Output of a DFT surrogate:

According to ML-DFT-r2SCAN, BaPt2GaNi [P4/nmm] has a reflectance (550 nm) of 52.5 %. At the ML-r²SCAN+rVV10 level, R-3m CuGaO2(01-12) on I-42d CuInS2(110) shows a shortest distance across of 2.17 Å. At the ML-DFT-r2SCAN level, Y2FeAu [P4/mmm] shows a least unscreened plasma energy over polarisations of 3.81 eV. According to ML-r²SCAN+rVV10 shifted to the HSE06 gap, CsHS [Amm2] has an efficiency of an ideal solar cell 0.5 μm thick by direct absorption of 0.0 %. At the ML-r²SCAN+rVV10 level, YPS4 [P21/c] shows a Young's modulus of 33.9 GPa. According to ML-DFT-r2SCAN, SrIrPdSi2 [I-4m2] has a least unscreened plasma energy over polarisations of 4.06 eV. At the ML-DFT-r2SCAN level, Ca2Pt2Si3 [Cmcm] shows a reflectance (633 nm) of 43.0 %. At the ML-r²SCAN+rVV10 level, TlCaSeCl [R3m] shows a hole mass (in the ab plane) of 1.00 m_e.